Neural-network predictions for materials that may not exist (not first-principles results).

Task: estimate the ML-r²SCAN+rVV10 with HSE06 band edges result for Fm-3m Co2FeAl(100) on I4/mcm CsN3(112) (remark: this method failed a lab check).
Answer: p-type barrier height 3.58 eV

Q: What does ML-r²SCAN+rVV10 with HSE06 band edges give for I4/mmm Pt2Si(112) on C2/m Ga2O3(100), fit 2 (remark: this method failed a lab check)?
A: The p-type barrier height is 3.54 eV.

Task: estimate the ML-r²SCAN+rVV10 with HSE06 band edges result for a cubic PdCu<sub>3</sub> (100) contact to rhombohedral GeSb<sub>2</sub>Te<sub>4</sub> (0001) (remark: this method failed a lab check).
Answer: p-type barrier height 0.28 eV

Task: estimate the ML-r²SCAN+rVV10 with HSE06 band edges result for a C15 YPt<sub>2</sub> (100) contact to cubic LiCl (100) (remark: this method failed a lab check).
Answer: p-type barrier height 4.68 eV

Task: estimate the ML-r²SCAN+rVV10 with HSE06 band edges result for a hexagonal Nb<sub>2</sub>GaC (0001) contact to cubic InP (111)B (remark: this method failed a lab check).
Answer: p-type barrier height 0.89 eV

Q: What does ML-r²SCAN+rVV10 with HSE06 band edges give for P-6m2 WN(0001) on F-43m InSb(110) (remark: this method failed a lab check)?
A: The p-type barrier height is 0.46 eV.

Q: What does ML-r²SCAN+rVV10 with HSE06 band edges give for P63/mmc Pt2Si3(10-10) on Pa-3 MgSe2(100) (remark: this method failed a lab check)?
A: The p-type barrier height is 1.04 eV.

Task: estimate the ML-r²SCAN+rVV10 with HSE06 band edges result for a hexagonal WN (0001) contact to hexagonal BN (0001) (remark: this method failed a lab check).
Answer: p-type barrier height 2.40 eV

Task: estimate the ML-r²SCAN+rVV10 with HSE06 band edges result for a bcc Ta (100) contact to hexagonal CaIn<sub>2</sub>P<sub>2</sub> (0001) (remark: this method failed a lab check).
Answer: p-type barrier height 0.10 eV

Task: estimate the ML-r²SCAN+rVV10 with HSE06 band edges result for a cubic Fe<sub>3</sub>O<sub>4</sub> (100) contact to tetragonal LaOF (001), coincidence cell 3 (remark: this method failed a lab check).
Answer: p-type barrier height 3.17 eV

Task: estimate the ML-r²SCAN+rVV10 with HSE06 band edges result for an orthorhombic Mo<sub>2</sub>C (010) contact to β-Lu<sub>2</sub>Si<sub>2</sub>O<sub>7</sub> (110) (remark: this method failed a lab check).
Answer: p-type barrier height 4.75 eV

Q: What does ML-r²SCAN+rVV10 with HSE06 band edges give for a cubic HfW<sub>2</sub> (100) contact to triclinic HfZrO<sub>4</sub> (001) [baddeleyite (001)] (remark: this method failed a lab check)?
A: The p-type barrier height is 4.26 eV.

Q: What does ML-r²SCAN+rVV10 with HSE06 band edges give for P4/nmm InBi(001) on F-43m GaP(100) (remark: this method failed a lab check)?
A: The p-type barrier height is 0.52 eV.

Q: What does ML-r²SCAN+rVV10 with HSE06 band edges give for an orthorhombic PtGe<sub>2</sub> (010) contact to orthorhombic AlInN<sub>2</sub> (100) [wurtzite (11-20)] (remark: this method failed a lab check)?
A: The p-type barrier height is 1.93 eV.

Task: estimate the ML-r²SCAN+rVV10 with HSE06 band edges result for a β-WP<sub>2</sub> (111) contact to aragonite-type LaBO<sub>3</sub> (011) (remark: this method failed a lab check).
Answer: p-type barrier height 3.08 eV

Q: What does ML-r²SCAN+rVV10 with HSE06 band edges give for Pm-3n V3Sn(100) on I-42d SiO2(001) (remark: this method failed a lab check)?
A: The p-type barrier height is 5.04 eV.

Q: What does ML-r²SCAN+rVV10 with HSE06 band edges give for an orthorhombic ZrPtGe (001) contact to cubic MgSe<sub>2</sub> (110) (remark: this method failed a lab check)?
A: The p-type barrier height is 1.39 eV.

Task: estimate the ML-r²SCAN+rVV10 with HSE06 band edges result for a MAX-phase Ti<sub>2</sub>GaN (10-10) contact to cubic C (110) (remark: this method failed a lab check).
Answer: p-type barrier height 1.13 eV

Q: What does ML-r²SCAN+rVV10 with HSE06 band edges give for a hexagonal BaAg<sub>5</sub> (11-21) contact to tetragonal ZrO<sub>2</sub> (001) (remark: this method failed a lab check)?
A: The p-type barrier height is 4.83 eV.

Q: What does ML-r²SCAN+rVV10 with HSE06 band edges give for a cubic RuAl (110) contact to orthorhombic InGaN<sub>2</sub> (010) [wurtzite (10-10)] (remark: this method failed a lab check)?
A: The p-type barrier height is 1.51 eV.

Task: estimate the ML-r²SCAN+rVV10 with HSE06 band edges result for a cubic AuZn (110) contact to β-TeO<sub>3</sub> (01-12) (remark: this method failed a lab check).
Answer: p-type barrier height 3.27 eV

Task: estimate the ML-r²SCAN+rVV10 with HSE06 band edges result for P63/mmc Zn(0001) on P63mc GaN(11-20) (remark: this method failed a lab check).
Answer: p-type barrier height 2.12 eV

Q: What does ML-r²SCAN+rVV10 with HSE06 band edges give for C2/m NbAs2(20-1) on R-3 CaPtF6(11-20), fit 2 (remark: this method failed a lab check)?
A: The p-type barrier height is 3.62 eV.

Task: estimate the ML-r²SCAN+rVV10 with HSE06 band edges result for a hexagonal Ti<sub>3</sub>Se<sub>4</sub> (10-10) contact to chalcopyrite CuInTe<sub>2</sub> (110) (remark: this method failed a lab check).
Answer: p-type barrier height 0.53 eV